In₀.₆₂₅Ga₀.₃₇₅As₀.₉₃₇₅P₀.₀₆₂₅/In₀.₃₁₂₅Al₀.₁₂₅Ga₀.₅₆₂₅As₀.₉₃₇₅P₀.₀₆₂₅ heterojunction, (001) orientation, at the in-plane lattice constant of InP by ML-HSE06 with spin–orbit coupling (remark: this method failed a lab check) => barrier height for electrons going from In₀.₆₂₅Ga₀.₃₇₅As₀.₉₃₇₅P₀.₀₆₂₅ to In₀.₃₁₂₅Al₀.₁₂₅Ga₀.₅₆₂₅As₀.₉₃₇₅P₀.₀₆₂₅ 0.26 eV
FeInO3 (space group C2/c), (111) surface by ML-r2SCAN => surface energy 1.17 J/m2
C₅H₅CuClN₃O (space group C2/c) by ML-r2SCAN+rVV10 => hole eff. mass 9.2 m_e
In0.125Al0.875As0.0625Sb0.9375/In0.75Ga0.25As0.625Sb0.375 on AlSb(001) by ML-HSE06 with spin–orbit coupling (remark: this method failed a lab check) => barrier height for holes going from In₀.₁₂₅Al₀.₈₇₅As₀.₀₆₂₅Sb₀.₉₃₇₅ to In₀.₇₅Ga₀.₂₅As₀.₆₂₅Sb₀.₃₇₅ -0.12 eV
film of Lu₃Si₅ on BeTe(110) by ML-r2SCAN => specific interface energy γ_i -0.02 J/m2
amorphous AlSiSrOxNy (Al:Si:Sr = 58:33:9, O:N = 94:6) by ML-r2SCAN (remark: a learned potential made the glass) => E_form -2.95 eV per atom
B1 holmium arsenide by ML-r2SCAN+rVV10 (remark: without LO-TO splitting) => maximum zone-center phonon frequency (no LO-TO splitting) 152 cm^-1
MgBeO2 (space group P63mc), neutral O vacancy, O-rich by ML-r2SCAN => defect formation energy 6.93 eV
Al₃Hf/amorphous Al₂O₃ interface by ML-r2SCAN (remark: a learned potential made the glass) => work of separation W_sep without relaxation 1.58 J/m2
amorphous Al15Ge7S78 by an ML model of a learned potential => dens. 2.13 g cm⁻³
Ba₅Sc₁₀Sn₂Ge₅C₃ (space group P3̄m1) by ML-r2SCAN => plasma frequency 1.44 eV
amorphous Fe55Pb30La15 oxide by ML-r2SCAN (remark: a learned potential made the glass) => ε(0) 19.0
Zr₃PdBi₇ (space group Pnma) by ML-r2SCAN => E_f -0.35 eV per atom
SrGaAlSe₄ (space group P4/nbm), at T = 300 K by ML-r2SCAN+rVV10 => κ_lat without phonon-isotope scattering 2.97 W/m-K
amorphous Si66Al18La16 oxide by ML-r2SCAN (remark: a learned potential made the glass) => predicted bandgap energy with band tails included 4.40 eV
Pb₂La₂CaTi₃O₁₂ (space group R3̄), (112̄0) slab by ML-r2SCAN => IP 5.78 eV
film of CoIn₂ on BP(001) by ML-r2SCAN => specific interface energy γ_i 1.01 J/m2
MoMn (space group Cmmm), (010) slab by ML-RPBE => E_ads(H) from RPBE -0.60 eV
OsAl (space group P2₁3), (210) slab by ML-r2SCAN => surface energy 2.56 J/m2
NbS₂–1L-GeS interface by ML-r2SCAN+rVV10 => ideal work of separation (unrelaxed) 0.40 J/m2
In₀.₁₂₅Ga₀.₈₇₅As₀.₅Sb₀.₅/GaAs₁₋ₓPₓ (x = 0.0625) heterojunction, (001) orientation, at the in-plane lattice constant of GaSb by ML-HSE06 with spin–orbit coupling (remark: this method failed a lab check) => barrier height for holes going from In₀.₁₂₅Ga₀.₈₇₅As₀.₅Sb₀.₅ to GaAs₀.₉₃₇₅P₀.₀₆₂₅ 0.09 eV
bismuth tantalate (BiTaO₄) (space group C2/c), tantalum interstitial by ML-r2SCAN with HSE06 band edges (remark: further charges may be stable) => acceptor level (0/1-) above E_v 3.57 eV
SrGa₂(As₂O₇)₂ (space group P1̄) by ML-r2SCAN => static ε_r 9.9
GaAs₁₋ₓPₓ (x = 0.375)/Al₀.₀₆₂₅Ga₀.₉₃₇₅As₀.₇₅P₀.₂₅ heterojunction, (110) orientation, at the in-plane lattice constant of GaAs₀.₅P₀.₅ by ML-HSE06 with spin–orbit coupling (remark: this method failed a lab check) => barrier height for electrons going from GaAs₀.₆₂₅P₀.₃₇₅ to Al₀.₀₆₂₅Ga₀.₉₃₇₅As₀.₇₅P₀.₂₅ -0.05 eV
amorphous SiO₂/HfO₂ stack with an oxide layer whose cations are 75% lanthanum and 25% bismuth by ML-r2SCAN (remark: a learned potential made the glass; this method failed a lab check; the HfO2 is largely crystalline) => V_th shift -0.710 V
Ga3O4 (space group R-3m) by ML-r2SCAN => G 40.0 GPa
amorphous Ga₀.₃₄Ge₀.₂₄Se₀.₂₆S₀.₁₆ by ML-HSE06 (remark: a learned potential made the glass) => predicted band gap excluding tail states 2.10 eV
CaZnSn₂N₄ (space group Pccn) by ML-r2SCAN => r2SCAN electronic dielectric constant 6.63
HfGaSe₆ (space group P1̄) by ML-r2SCAN and r2SCAN+rVV10 => static ε_r 13.0
GeTeS₄ (space group C2/m) by ML-r2SCAN+rVV10 => m_e* 0.37 m_e
amorphous Hf₀.₅₈Ge₀.₂₇In₀.₁₅O₁.₉₂₅ by ML-r2SCAN (remark: a learned potential made the glass) => ε(0) 15.2
CuCdGaS₃ (space group Cm), silicon dopant on a gallium site, at the allowed chemical potentials that minimize its formation energy by ML-r2SCAN with HSE06 band edges (remark: further charges may be stable) => midgap formation energy 0.53 eV